Machine-learning estimates for real and hypothetical materials (not calculations):

At the ML-DFT (r2SCAN) level, NbVInC [P-3m1] shows an interband ε_2 at 0.75 eV of 34.